ML estimates for materials that may not exist (not simulated directly)

According to ML-r2SCAN with hybrid band edges, an amorphous Ti0.9Sc0.1O1.95/1L WSe2 stack (remark: a learned potential made the glass; this method failed a lab check) has a conduction-band edge of Ti0.9Sc0.1O1.95 above that of WSe2 of -0.28 eV.
At the ML-r2SCAN, without spin-orbit coupling, over all directions level, NdCrS3 in Pnma, #62 shows an electron band mass of 0.54 mₑ.
At the ML-r2SCAN, from the Fermi surface level, KSr3Ti2Nb2S12 in P-4m2, #115 shows an average Drude plasma frequency of 1.90 eV.
According to ML-r2SCAN+rVV10, Ca and Au on each other's sites in Ca2Au2Hg in P4/mbm (charge: 0) has a defect formation energy E_form of a closely spaced antisite pair of 2.07 eV.
At the ML-r2SCAN meta-GGA level, ZrCo3 in P4/mmm, #123 shows an enthalpy of formation of -0.05 eV/atom.
At the ML-GGA-PBEsol level, Y2Zn2GaSi3Sb in C2/m, #12 shows an intrinsic resistivity at 300 K of 30.6 μΩ·cm.
At the ML-r2SCAN meta-GGA level, Ru2AgMg9 in P4/mmm, #123 shows a predicted band gap of 0.00 eV.
At the ML-r2SCAN+U level, Mn2GePdO6 in R-3, #148 shows a hole effective mass of 3.08 mₑ.
At the ML-r2SCAN+rVV10 level, Bi6Mo2O15 in P1, #1 shows a predicted band gap of 2.62 eV.
At the ML-r2SCAN with hybrid band edges level, amorphous Sc0.9Dy0.1S1.29N0.14 on GaN (remark: a learned potential made the glass; this method failed a lab check; 4f levels left out) shows a conduction-band edge of Sc0.9Dy0.1S1.29N0.14 above that of GaN of 0.93 eV.
According to ML-r2SCAN+rVV10, Ca(110) on top of GeSe(100) (remark: this method failed a lab check) has a work of separation (WoS) of 1.87 J m⁻².
At the ML-r2SCAN meta-GGA level, the crystalline MoV/amorphous Al2O3 interface (remark: a learned potential made the glass; this method failed a lab check) shows an EWF of 4.14 eV.
At the ML-RPBE level, the (110) surface plane of Co7NiRe16 in Fm-3m, #225 shows an Ead of H using RPBE of -0.62 eV.
At the ML-r2SCAN+rVV10 with HSE06 band edges level, Te vacancy in Sr2OTe in P4/nmm (in the growth that favours it most) (remark: further charges may be stable) shows an E_form (EF at midgap) of -0.59 eV.
At the ML-r2SCAN+rVV10 level, CsLuS2 in R-3m, #166 shows an electron band mass of 0.46 mₑ.
At the ML-r2SCAN with HSE06's shift level, amorphous Te12Ge5Si83 (remark: a learned potential made the glass; this method failed a lab check) shows a predicted Tauc bandgap Eg of 1.10 eV.